Machine-learning estimates, not calculations

- 4H-carborundum, complex formed by Ti substituting for Si and In substituting for Si: surrogate hybrid DFT (HSE06) binding energy of the complex for neutral defects (isolated defects minus complex) 0.04 eV
- o-hafnium(IV) oxide [Pca21, no. 29], complex formed by C at an interstitial site and W substituting for Hf: ML-estimated hybrid DFT (HSE06) binding energy of the complex for W_Hf[6-] + C_i[2-] ⇌ (W_Hf-C_i)[8-] (isolated defects minus complex) -0.11 eV
- monoclinic gallium sesquioxide, complex formed by Ni at an interstitial site and Fe substituting for Ga: ML-hybrid DFT (HSE06) binding energy of the complex for Fe_Ga[-] + Ni_i[0] ⇌ (Fe_Ga-Ni_i)[-] (isolated defects minus complex) 0.46 eV